Approximate values from a learned model for materials that may not exist

Calculations on the (0001) ScTiB4 surface (P6/mmm, no. 191) with ML-r2SCAN meta-GGA yield a surface energy σ of 3.51 J m⁻².
Calculations on gallium-silicon-selenium glass (12 at.% Ga, 6 at.% Si and 82 at.% Se) with ML-r²SCAN+D3 (remark: a learned potential made the glass) yield an estimated bandgap without tail states of 1.44 eV.
Calculations on antimony-selenium-sulfur glass (13 at.% Sb, 81 at.% Se and 6 at.% S) with ML-r²SCAN+D3 (remark: a learned potential made the glass) yield an estimated bandgap without tail states of 1.29 eV.
With ML-rev-vdW-DF2, we obtain for platinum diantimonide (P31m, no. 157) a formation energy per atom of -0.38 eV per atom.
Calculations on P4/nmm BiOCl(001) on Fddd RuAl2(001), fit 2 with ML-r²SCAN+rVV10 (remark: this method failed a lab check) yield a work of separation of 0.46 J m⁻².
Calculations on a neutral aluminum monovacancy in CaAl2As2 (P2/m, no. 10) (aluminum-rich environment) with ML-r2SCAN meta-GGA yield an E_form of 2.07 eV.
With ML-r2SCAN meta-GGA, we obtain for ScHfSi4 (Amm2, no. 38) a formation energy per atom of -0.55 eV per atom.
With ML-r²SCAN+D3, we obtain for arsenic-tellurium-selenium-sulfur glass (35 at.% As, 36 at.% Te, 9 at.% Se and 20 at.% S) (remark: a learned potential made the glass) a ΔE_form of 0.04 eV per atom.
With ML-r2SCAN meta-GGA, we obtain for Ca2FeNi3Zn4 (P-4m2, no. 115) a Drude plasma energy ħΩ_p of 3.47 eV.
Calculations on W2MoTe2Se4 (P3m1, no. 156) with ML-r²SCAN+rVV10 and HSE06 yield an optical permittivity ε_opt of 12.4.
With ML-r2SCAN meta-GGA, we obtain for crystalline TaVN2/Al2O3 (remark: a learned potential made the glass; this method failed a lab check) an EWF of 3.42 eV.
With ML-HSE06 hybrid DFT, we obtain for F on O's site in Al2SiO5 (Pnnm) (remark: further charges may be stable) an acceptor ionization energy (0/1-) of 5.63 eV.
Calculations on the MgCO3(10−14) (calcite type)/TiAl(101) interface with ML-r²SCAN+rVV10 (remark: this method failed a lab check) yield a work of separation of 0.64 J m⁻².
With ML-r2SCAN meta-GGA, we obtain for Ag2Bi2Ga2O7 (P-3m1, no. 164) an estimated bandgap energy of 2.15 eV.
With ML-r2SCAN meta-GGA, we obtain for the (20-21) LaHS surface (P-6m2, no. 187) a surface energy σ of 0.91 J m⁻².
With ML-r2SCAN meta-GGA, we obtain for Sc3GaO (Pm-3m, no. 221) a shear modulus G of 73 GPa.
Calculations on aluminum-phosphorus-tellurium glass (35 at.% Al, 45 at.% P and 20 at.% Te) with ML-r²SCAN with HSE06's shift (remark: a learned potential made the glass; this method failed a lab check) yield an estimated Tauc bandgap Eg of 1.46 eV.
With ML-r2SCAN meta-GGA, we obtain for a single gallium impurity atom in zirconium (P63/mmc, no. 194) a solution energy E_sol (elemental solute reference) of -0.88 eV.
With ML-HSE06 hybrid DFT, we obtain for LaAlBr6 (C2/c, no. 15) an optical permittivity ε_opt of 3.20.
With ML-r²SCAN+rVV10, we obtain for LiCaV3MoO12 (C2/m, no. 12) a conduction-band effective mass of 4.1 m_0.
With ML-r2SCAN meta-GGA, we obtain for Ti3BeB4C (P-6m2, no. 187) a r2SCAN plasma frequency of 2.93 eV.
Calculations on the (20-21) ScCuSi surface (P-62m, no. 189) with ML-r2SCAN meta-GGA yield an electron work function of 4.02 eV.
With an ML model of a dielectric-dependent hybrid+SOC, we obtain for KTaO3/YIn0.75Lu0.25O3 on SrTiO3(001) (remark: this method failed a lab check) a ΔEv (KTaO3 relative to YIn0.75Lu0.25O3) of -0.44 eV.
With ML-r²SCAN+U, we obtain for a neutral oxygen monovacancy in RbV4O10 (C2/m, no. 12) (oxygen-rich environment) an E_form of 1.72 eV.